AlNbO₄ (C2/m, monoclinic), Cd replacing Al (Cd_Al) by ML-r2SCAN, against HSE06's band edges => defect's deepest level, from the nearer band edge 1.66 eV
B₅H₁₁ (P2₁/c, monoclinic) by ML-r2SCAN+SOC => r2SCAN gap with the coupling 5.49 eV
HfIn₂Co₂Cu₂S₇ (R3̄, rhombohedral) by ML-HSE06 hybrid DFT => estimated band gap with spin-orbit coupling 1.41 eV
IrVF₆ (R3̄, rhombohedral) by ML-r2SCAN+U and HSE06 => strongest infrared line's intensity 1430 km/mol
Cs₂Na₂IrO₄ (C2/m, monoclinic) by ML-r2SCAN meta-GGA => vibrational free energy (100 K) 39.5 meV/atom
Ca₄CuLi₃ (Pmm2, orthorhombic) by ML-r2SCAN meta-GGA => interband ε2 (1 eV) 20.1
Y₅TlIn₄ (P4/mmm, tetragonal) by ML-r2SCAN meta-GGA => plasmonic quality −ε1/ε2 at 633 nm 0.12
SrCa₂Te₃ (Pca2₁, orthorhombic) by ML-r2SCAN+rVV10 => cohesive energy with spin-orbit coupling 4.09 eV/atom